Estimated by a model fitted to DFT

film of YIr2 (110) [Fd-3m] on YAlO3 (100) [Pnma]
functional: ML-predicted r²SCAN+rVV10
remark: this method failed a lab check: work of separation
ideal work of separation: 2.1 J/m2

film of ZrSi (010) [Cmcm] on TaO2 (100) [P42/mnm]
functional: ML-predicted r²SCAN+rVV10
ideal work of separation: 1.4 J/m2

film of ThP (100) [Fm-3m] on Ni3S2 (01-12) [R32]
functional: ML-predicted r²SCAN+rVV10
ideal work of separation: 2.8 J/m2

film of BaSrTi2O6 (100) [I4mm] [perovskite (110)] on Pr2O3 (110) [Ia-3]
functional: ML-predicted r²SCAN+rVV10
ideal work of separation: 1.7 J/m2

film of NiAl (110) [Pm-3m] on MgH2 (110) [P42/mnm]
functional: ML-predicted r²SCAN+rVV10
remark: this method failed a lab check: work of separation
ideal work of separation: 1.3 J/m2

film of YbIn (100) [Pm-3m] on ZrNi3 (0001) [P63/mmc]
functional: ML-predicted r²SCAN+rVV10
ideal work of separation: 3 J/m2

film of NaF (100) [Fm-3m] on RbIO3 (11-20) [R3m]
functional: ML-predicted r²SCAN+rVV10
ideal work of separation: 0.3 J/m2

film of HfSiS (001) [P4/nmm] on Gd2Ti2O7 (100) [Fd-3m]
functional: ML-predicted r²SCAN+rVV10
remark: this method failed a lab check: work of separation
ideal work of separation: 1.3 J/m2

P63/mmc Ta2AlC(0001) on P6/mmm LaGa2(0001)
functional: ML-predicted r²SCAN+rVV10
ideal work of separation: 3.9 J/m2

P21/m ZrTe3(001) on P63/mcm Zr5Al3C(10-11)
functional: ML-predicted r²SCAN+rVV10
ideal work of separation: 1.9 J/m2

Imma NiFe2O4(100) [spinel (110)] on Pm-3m RbGeI3(110)
functional: ML-predicted r²SCAN+rVV10
ideal work of separation: 0.6 J/m2

film of TiAlN2 (001) [P4/mmm] [rock salt (100)] on ScAl3 (110) [Pm-3m]
functional: ML-predicted r²SCAN+rVV10
ideal work of separation: 2.2 J/m2